None of the values below was calculated or measured; each is a machine-learned estimate of what the named method would yield. Some random noise has been added.

The predicted pair binding energy (energy of the isolated neutral defects minus that of the neutral pair) for the nearest-neighbour pair of a vacant S site and one Sb atom in place of a host Zn atom in ZnS, using ML-predicted HSE06, is about 2.84 eV.
This section concerns the defect in Si (Fd-3m) made by adding an interstitial B atom to a vacant site bordered by four Te in substitutional positions, whose interstitial trapping energy (energy before capture minus energy after, neutral charge states throughout) in ML-predicted HSE06 is 1.09 eV.
The total neutral-cluster binding energy obtained with ML-predicted HSE06 for the vacancy-dopant cluster InAl3V in Si (Fd-3m) is about 4.9 eV.
The ML-predicted r2SCAN data give the relaxed interfacial work of separation for the Ir(001)/IrO2(101) (rutile structure) junction incorporating 2.7e14 Cl atoms per square centimetre (remark: not checked against measurements) as 1.34 J/m².
The relaxed separation work that ML-predicted r2SCAN+rVV10 assigns to In(101) on YAlO3(100) (orthorhombic perovskite structure) with 1.18 ML of Zr trapped beneath the film (remark: this method failed a lab check: a work of adhesion's change between two substrates) is about 2.91 J/m2.
Entry for the Au_Si substitutional defect directly beside one Pd atom in an interstitial position in β-Si3N4 (remark: all defects neutral): ML-predicted HSE06 pairwise binding energy = 4.3 eV.
The ML-predicted r2SCAN functional places the relaxed work of separation for W(110) deposited over Cl at 10.2 atoms per nm² on fluorite-type ThO2(111) (remark: not checked against measurements) at about 0.2 J/m².
For the defect in Ge made by adding the Na interstitial to the N3V complex, the sequential binding energy (energy with which the preformed neutral cluster holds one further neutral interstitial) at the ML-predicted HSE06 level of theory is 3.3 eV.
